Surrogate-model predictions

With estimated HSE06, we obtain for a Ni atom occupying an Al site paired with a Li_i interstitial in α-Al2O3 in R-3c (remark: shallow levels aren't counted) a +1/0 charge-state transition energy above the VBM of 1.52 eV.
With ML-estimated HSE06, we obtain for a single Nb atom replacing Si next to K at an interstitial site in alpha-quartz SiO2 in P3221 (remark: shallow levels aren't counted) a +1/0 ionization level above the VBM of 4.72 eV.